Neural-network predictions for known or invented materials (not calculations):

Calculations on In0.5625Ga0.4375As0.875P0.125/Si on InP(110) with ML-HSE06+SOC yield an estimated second layer's gap of 0.44 eV.
With ML-HSE06+SOC, we obtain for the Zn$_{0.3125}$Cd$_{0.6875}$Se/Hg$_{0.6875}$Mg$_{0.3125}$S heterojunction, pseudomorphic on InP(001) an estimated second layer's gap of 1.3 eV.
With ML-HSE06+SOC, we obtain for Zn0.9375Cd0.0625S0.6875Te0.3125/AlAs0.25P0.75 on GaAs(110) an estimated second layer's gap of 2.0 eV.
With ML-HSE06+SOC, we obtain for GaAs0.625Sb0.375/MgTe on GaAs(001) an estimated second layer's gap of 1.5 eV.